Surrogate-model predictions

When PrPt2 (110) with an Au (111) overlayer is calculated with estimated r2SCAN+rVV10, the work of separation is 2.65 J/m2.
We ran estimated r2SCAN+rVV10 on Fm-3m Pb(100) on P6/mmm AlB2(10-11) and found that its work of separation is 1.04 J/m2.
When SrHfO3 (101) with a LaRh (010) overlayer is calculated with estimated r2SCAN+rVV10 (remark: this method failed a lab check: work of separation), the work of separation is 2.33 J/m2.
When TiW (100) [bcc (100)] with a MgPd (110) overlayer is calculated with estimated r2SCAN+rVV10, the work of separation is 3.06 J/m2.